Machine-learning estimates, not calculations

compound & theory & remark & work of separation [J/m²] \\
\hline
Fm-3m NdSb(100) on P4/nmm LaOBr(001) & ML-predicted r2SCAN+rVV10 & this method failed a lab check: work of separation & 0.25 \\
KLuS$_{2}$(10$\bar{1}$4) deposited on RbDyO$_{2}$(10$\bar{1}$4) & ML-predicted r2SCAN+rVV10 & - & 0.71 \\